1. Cr7FeS5 (Cmcm): ML-r2SCAN plasma frequency 1.29 eV
2. amorphous SiO2/HfO2 gate stack with 50% Ba–50% Ra oxide dipole layer: ML-r2SCAN (remark: a learned potential made the glass; this method failed a lab check; the HfO2 is largely crystalline) threshold shift -1.271 V
3. Li13MgYZr6N14 (C2), (111) surface: ML-r2SCAN surface energy 1.24 J/m²
4. Ti0.4Si0.28Sc0.19Y0.13O1.84 glass: ML-r2SCAN (remark: a learned potential made the glass) formation energy -3.19 eV/atom
5. MgMn6Sb6 (F-43m): ML-r2SCAN bulk modulus 46.5 GPa
6. BiMoO2 (R-3m): ML-r2SCAN+rVV10 bulk modulus 142 GPa
7. MgZn8Cd3S12 (Cmc2_1), (100) facet: an ML model of the study of adsorption in HSE06 (starting from r2SCAN's structures) adsorption energy of O by HSE06 2.39 eV
8. AlAs0.6875P0.3125/HgS heterojunction (substrate: InP(001)): ML-HSE06 + spin-orbit coupling (remark: this method failed a lab check) electron barrier from the first layer into the second -1.15 eV
9. LaGaO3/YInO3 heterojunction (substrate: KNbO3(001)): an ML model of a dielectric-dependent hybrid + spin-orbit coupling (remark: this method failed a lab check) electron barrier from the first layer into the second -0.54 eV
10. Na5Pr4Si4O16F (I-4), point defect C_{O}: ML-r2SCAN with HSE06 band edges (remark: further charges may be stable; 4f levels left out) transition level above valence band (0/-1) 3.55 eV
11. calcium peroxide (Pbcn): ML-r2SCAN, quasi-harmonic to first order mean linear thermal expansion at 300 K by r2SCAN 11.5 10⁻⁶/K
12. LaScO3/Ba0.5Sr0.5Zr0.5Ge0.5O3 heterojunction (substrate: BaSn0.25Ti0.75O3(001)): an ML model of a dielectric-dependent hybrid + spin-orbit coupling (remark: this method failed a lab check) electron barrier from the first layer into the second -0.18 eV
13. CrSiO3 (Pnma): ML-r2SCAN+U formation energy -2.53 eV per atom
14. NiP2O4 (P42/mbc): ML-HSE06 electronic permittivity 3.45
15. RbGaSiO4 (P-1): ML-HSE06, on the structure from r2SCAN electronic permittivity in HSE06 2.45
16. amorphous Si52Al29La19 oxynitride with 34% N: ML-r2SCAN (remark: a learned potential made the glass) predicted gap with tail states 3.21 eV
17. MnInGaSi3 (Fmmm): ML-r2SCAN formation energy 0.07 eV per atom
18. As0.31Se0.69 glass: ML-r2SCAN+rVV10 (remark: a learned potential made the glass) Young's modulus 13.8 GPa
19. WMo3 (Cmcm), (010) facet: ML-r2SCAN work function 4.62 eV
20. Na(110) on Mg2SiO4(100) (olivine structure): ML-r2SCAN+rVV10 with HSE06 band edges electron barrier 1.93 eV
21. Zn3Co gate electrode on amorphous ZrO2: ML-r2SCAN (remark: a learned potential made the glass) unrelaxed work of separation 0.92 J/m²
22. VGa6Ir2Rh5 (Immm): ML-r2SCAN predicted band gap 0.00 eV
23. Mg31ZnO32 (P4/mmm): ML-HSE06 predicted band gap 6.23 eV
24. B2 ZrRh, (111) facet: ML-PBEsol surface energy 1.76 J/m²